Neural-network predictions for possibly hypothetical materials (not simulated directly)

crystal	space group	functional	birefringence at 589 nm
O$_{13}$Pb$_4$SbSn$_2$V	P2$_1$, monoclinic	ML-r2SCAN shifted to the HSE06 gap	0.04
rhombohedral SrCeF6	#166	ML-r2SCAN shifted to the HSE06 gap	0.04
C$_{12}$H$_{10}$N$_{10}$Zn	P-1, triclinic	ML-r2SCAN+rVV10 shifted to the HSE06 gap	0.4
MgP$_4$Si$_2$Zn	I-4, tetragonal	ML-r2SCAN shifted to the HSE06 gap	0.03
AsBa$_2$SbZn	Cmc2$_1$, orthorhombic	ML-r2SCAN+rVV10 shifted to the HSE06 gap	0.7
Ni$_5$O$_{15}$Sr$_6$	R-3, rhombohedral	ML-r2SCAN+U shifted to the HSE06 gap	0.25
B$_2$O$_8$Po$_2$Sr	R-3m, rhombohedral	ML-r2SCAN+rVV10 shifted to the HSE06 gap	0.16
Rb8Sr3NiF24	P1	ML-r2SCAN shifted to the HSE06 gap	0.07
F$_8$Na$_4$Zr	Pnma, orthorhombic	ML-r2SCAN shifted to the HSE06 gap	0.008
As$_3$Cu$_2$Mg$_3$O$_{12}$	C2/c, monoclinic	ML-r2SCAN shifted to the HSE06 gap	0.09
BiCaNbO$_5$	P-1, triclinic	ML-r2SCAN shifted to the HSE06 gap	0.08
Li$_2$Mo$_2$NiO$_8$	P-1, triclinic	ML-r2SCAN+U shifted to the HSE06 gap	0.10
Ga4H28C41S3O3	P4mm	ML-r2SCAN+rVV10 shifted to the HSE06 gap	0.3
Ba$_2$BiInO$_2$S$_3$	P1, triclinic	ML-r2SCAN+rVV10 shifted to the HSE06 gap	0.3
P$_2$RbS$_6$Sc	C222$_1$, orthorhombic	ML-r2SCAN+rVV10 shifted to the HSE06 gap	0.21
N$_2$O$_7$Pt	P2$_1$/c, monoclinic	ML-r2SCAN+rVV10 shifted to the HSE06 gap	0.20
GaTaO$_4$ (gallium tantalate)	C2/m, monoclinic	ML-r2SCAN shifted to the HSE06 gap	0.07
AgScSrTe$_3$	P1, triclinic	ML-r2SCAN shifted to the HSE06 gap	0.3
AuSe$_3$SrY	Cmcm, orthorhombic	ML-r2SCAN+rVV10 shifted to the HSE06 gap	0.11
Mg$_4$Na$_6$O$_{16}$Zn$_9$	C2/m, monoclinic	ML-r2SCAN shifted to the HSE06 gap	0.03
CaMn(SeO4)2	Fmm2	ML-r2SCAN+U shifted to the HSE06 gap	0.06
AcCrO$_6$Sb	Cc, monoclinic	ML-r2SCAN+U shifted to the HSE06 gap	0.12
Br$_8$I$_{18}$Rb$_{12}$Sr$_5$TlY	P2/m, monoclinic	ML-r2SCAN+rVV10 shifted to the HSE06 gap	0.013
K3In2BAsP3	I-42d	ML-r2SCAN shifted to the HSE06 gap	0.6
C$_{31}$H$_{32}$BrN$_3$O$_3$	P1, triclinic	ML-r2SCAN+rVV10 shifted to the HSE06 gap	0.24
Cu$_2$K$_4$STe$_2$	P-1, triclinic	ML-r2SCAN shifted to the HSE06 gap	0.5
B$_{12}$Co$_2$Li$_2$O$_{21}$	C2/c, monoclinic	ML-r2SCAN+U shifted to the HSE06 gap	0.05
CsS$_3$SiTl	C2/m, monoclinic	ML-r2SCAN+rVV10 shifted to the HSE06 gap	0.17
NiO$_6$Sc$_2$Si	R3, rhombohedral	ML-r2SCAN+U shifted to the HSE06 gap	0.03
N$_2$PRb	C2/c, monoclinic	ML-r2SCAN shifted to the HSE06 gap	0.08
Ra2LaTaO6	P4/mcc	ML-r2SCAN shifted to the HSE06 gap	0.009
Tl2OsO5	P63/m	ML-r2SCAN shifted to the HSE06 gap	0.17